At the ML-r²SCAN+rVV10 level, C4H6BCrF5N2 (space group No. 15) shows a bulk modulus K of 18.6 GPa.
At the ML-r²SCAN+rVV10 level, Cd(0001)/BaO-ended BaZrO3(001) (cubic perovskite structure) (remark: this method failed a lab check) shows an interface separation energy of 0.60 J m⁻².